At the ML-r²SCAN+U shifted to the HSE06 gap level, Pd2Cr3Li6F25 (C2/m) shows a predicted onset above band gap of 0.048 eV.

According to ML-r²SCAN shifted to the HSE06 gap, Cu2CeF11 (Ibam) has a predicted onset above band gap of 0.101 eV.

At the ML-r²SCAN shifted to the HSE06 gap level, MgAl2SnO6 (R3) shows a predicted onset above band gap of 0.072 eV.

According to ML-r²SCAN+rVV10 shifted to the HSE06 gap, ReTlTeCl4 (P212121) has a predicted onset above band gap of 0.065 eV.

At the ML-r²SCAN shifted to the HSE06 gap level, Cr2AgAcO8 (P-3m1) shows a predicted onset above band gap of 0.050 eV.

According to ML-r²SCAN+rVV10 shifted to the HSE06 gap, (HXe)(BO) (R3m) has a predicted onset above band gap of 0.423 eV.

At the ML-r²SCAN+U shifted to the HSE06 gap level, winstanleyite (titanium tellurite) shows a predicted onset above band gap of 0.072 eV.

According to ML-r²SCAN+rVV10 shifted to the HSE06 gap, CsRbSn2As2 (P3m1) has a predicted onset above band gap of 0.203 eV.

According to ML-r²SCAN shifted to the HSE06 gap, CuLaMgTe3 (Pnma) has a predicted onset above band gap of 0.435 eV.

According to ML-r²SCAN shifted to the HSE06 gap, BaCaOsO6 (P312) has a predicted onset above band gap of 0.305 eV.

According to ML-r²SCAN+U shifted to the HSE06 gap, MoNb3Ca4K3O12 (R-3) has a predicted onset above band gap of 0.150 eV.

At the ML-r²SCAN shifted to the HSE06 gap level, RuTbBa2O6 (P21/c) (remark: 4f levels left out) shows a predicted onset above band gap of 0.655 eV.

According to ML-r²SCAN+rVV10 shifted to the HSE06 gap, Se10H10FAsO3S (P-1) has a predicted onset above band gap of 0.116 eV.

At the ML-r²SCAN+rVV10 shifted to the HSE06 gap level, GaAgI4 (I-4) shows a predicted onset above band gap of 0.081 eV.

According to ML-r²SCAN shifted to the HSE06 gap, WNbAgO6 (P-31c) has a predicted onset above band gap of 0.195 eV.

At the ML-r²SCAN shifted to the HSE06 gap level, RaSr2TiO8 (P2/m) shows a predicted onset above band gap of 0.291 eV.

At the ML-r²SCAN+rVV10 shifted to the HSE06 gap level, Be8NaTe4AsP4 (P3m1) shows a predicted onset above band gap of 1.095 eV.

According to ML-r²SCAN+U shifted to the HSE06 gap, FeGe4O6Cl2 (P212121) has a predicted onset above band gap of 0.335 eV.

According to ML-r²SCAN shifted to the HSE06 gap, GaZnCsF6 (Imma) has a predicted onset above band gap of 1.409 eV.

According to ML-r²SCAN+rVV10 shifted to the HSE06 gap, La4B4H7NO2 (P-1) has a predicted onset above band gap of 0.241 eV.

According to ML-r²SCAN shifted to the HSE06 gap, Nd2W2O13Te2 (P-1) (remark: 4f levels left out) has a predicted onset above band gap of 0.118 eV.

According to ML-r²SCAN shifted to the HSE06 gap + SOC, Al4Ni3O9 (C2/m) has a predicted onset above band gap of 0.139 eV.

According to ML-r²SCAN+rVV10 shifted to the HSE06 gap, SnAl2GeSe3S3 (Fdd2) has a predicted onset above band gap of 0.138 eV.

At the ML-r²SCAN shifted to the HSE06 gap level, Li2Cu2O9S2 (P42) shows a predicted onset above band gap of 0.060 eV.